{"compound": "amorphous Sr41Si35Al24 oxide", "method": "ML-r²SCAN+rVV10", "remark": "a learned potential made the glass", "formation energy [eV/atom]": -3.23}
{"compound": "interface between La0.7Er0.3O1.5 and 4H-SiC", "method": "ML-r²SCAN with hybrid band edges", "remark": "a learned potential made the glass; this method failed a lab check; 4f levels left out", "electron barrier [eV]": 0.01}
{"compound": "trigonal AlWP2S", "space_group": "P-3m1, No. 164", "system": "temperature: 300", "method": "ML-r²SCAN+rVV10", "mean lattice thermal conductivity with one isotope of each element at 300 K by the Boltzmann equation in r2SCAN [W/(m K)]": 57}
{"compound": "amorphous Zn53Ga29In18 oxide", "method": "ML-r²SCAN+rVV10", "remark": "a learned potential made the glass", "density [g/cm³]": 5.71}
{"compound": "orthorhombic GaSm3S6", "space_group": "Pnnm, No. 58", "system": "F-for-S substitution", "method": "ML-r²SCAN with HSE06 band edges", "remark": "further charges may be stable; 4f levels left out", "transition level above valence band (0/-1) [eV]": 1.92}
{"compound": "SnP3 in contact with O-terminated diamond(001)", "method": "ML-r²SCAN", "interface energy [J/m²]": -1.56}
{"compound": "Cr2O3", "space_group": "R-3c", "system": "O migration by the vacancy mechanism, charge: -2, path: the easiest", "method": "ML-r²SCAN+U on a learned potential's paths", "migration barrier [eV]": 1.81}
{"compound": "tetragonal Al2AsP(113) slab", "space_group": "P-4m2, No. 115", "method": "ML-r²SCAN", "ionization energy [eV]": 5.75}
{"compound": "hexagonal Ga3La5O", "space_group": "P63/mcm, No. 193", "method": "ML-r²SCAN", "plasma frequency [eV]": 1.78}
{"compound": "CaAg4In2", "space_group": "R-3m", "system": "(10-17) surface", "method": "ML-r²SCAN", "work function [eV]": 3.76}
{"compound": "triclinic Sc10Cu4Tl5S20", "space_group": "P-1, No. 2", "system": "temperature: 300 K", "method": "ML-r²SCAN+rVV10", "isotopically pure lattice thermal conductivity [W/(m K)]": 0.99}
{"compound": "rhombohedral DyKTe2", "space_group": "R-3m, No. 166", "system": "native Dy interstitial", "method": "ML-r²SCAN+rVV10 with HSE06 band edges", "remark": "further charges may be stable; 4f levels left out", "transition level above valence band (+1/0) [eV]": 1.82}
{"compound": "amorphous Sc41Si36Sr23 oxide", "method": "ML-r²SCAN+rVV10", "remark": "a learned potential made the glass", "formation energy [eV/atom]": -3.41}
{"compound": "Y3Al5O12(110) [Ia-3d]/Mg2V2O7(001) [P-1] junction", "method": "ML-r²SCAN+rVV10 with HSE06 band edges", "valence offset (film less substrate) [eV]": 0.51}
{"compound": "orthorhombic Sn2RuLa5(100) slab", "space_group": "Pbam, No. 55", "method": "ML-r²SCAN", "work function [eV]": 2.47}
{"compound": "rhombohedral AlSeTe3", "space_group": "R-3, No. 148", "system": "Ga-for-Te substitution, at the chemical potential limit most favorable to the defect", "method": "ML-r²SCAN+rVV10 with HSE06 band edges", "remark": "further charges may be stable", "formation energy with Fermi level in mid gap [eV]": 1.52}
{"compound": "Zr2Ni(101) [I4/mcm] grown on HfN(100) [Fm-3m]", "method": "ML-r²SCAN+rVV10", "remark": "this method failed a lab check", "work of separation [J/m²]": 3.03}
{"compound": "monoclinic Y3LiRb2BP5O20", "space_group": "Cc, No. 9", "method": "ML-r²SCAN", "shear modulus [GPa]": 37.0}
{"compound": "Si9As28Sb24Te11Se28 glass", "method": "ML-r²SCAN+D3", "remark": "a learned potential made the glass", "predicted gap without tail states [eV]": 1.32}
{"compound": "In0.5625Ga0.4375As0.25Sb0.75/In0.0625Ga0.9375As0.5Sb0.5 heterostructure grown on GaSb(001)", "method": "ML-HSE06 with spin–orbit coupling", "remark": "this method failed a lab check", "hole barrier from the first layer into the second [eV]": 0.11}
{"compound": "monoclinic HfBiF5", "space_group": "Cc, No. 9", "method": "ML-r²SCAN", "predicted band gap [eV]": 1.17}
{"compound": "rhombohedral Na4Ge2Si3O12", "space_group": "R-3c, No. 167", "method": "ML-r²SCAN", "shear modulus [GPa]": 78}
{"compound": "Ca6PN2At3", "space_group": "C2/m", "method": "ML-r²SCAN", "hole mass [m_e]": 4.7}
{"compound": "rhombohedral Zn2SeS", "space_group": "R3m, No. 160", "system": "F-for-S substitution", "method": "ML-HSE", "remark": "further charges may be stable", "transition level above valence band (0/-1) [eV]": 2.14}